Within ML-r2SCAN+rVV10, amorphous Zn–Sn–Na–O (34.7 at.% Zn, 7.6 at.% Sn, 5.2 at.% Na and 52.5 at.% O) (remark: a learned potential made the glass) is found to have a Young's modulus of 92 GPa. amorphous NiTa (atomic ratio Ni:Ta = 68:32) was studied in ML-r2SCAN (remark: a learned potential made the glass; the modulus is about 15% above a fully relaxed glass's), where its Young's modulus equals 148 GPa. Within ML-r2SCAN+rVV10, amorphous GeSbTeS (atomic ratio Ge:Sb:Te:S = 12:21:11:56) (remark: a learned potential made the glass) is found to have a Young's modulus of 17.9 GPa. Within ML-r2SCAN+rVV10, amorphous Si–Ta–O (23.6 at.% Si, 8.3 at.% Ta and 68.1 at.% O) (remark: a learned potential made the glass) is found to have a Young's modulus of 67 GPa.